Properties predicted by machine learning.

* C14H14INO in P21: ML-r2SCAN+rVV10 conduction-band effective mass 5.7 m_0
* TiCs2TeSe2 in Cmcm: ML-r2SCAN+rVV10 conduction-band effective mass 1.11 m_0